Task: estimate the ML-HSE06, on the structure from r²SCAN result for CaTa2O6 [C2/m].
Answer: electronic contribution to the relative permittivity at the HSE06 level 3.56